At the ML-r2SCAN meta-GGA level, Na2MgAg2F6 (Ima2) shows a S-wave velocity VS of 2.10 km/s. According to ML-r2SCAN meta-GGA, ordered YIn0.5Ga0.5 (P21/m) has a real relative permittivity (n² − k²) at 633 nm of 0.9.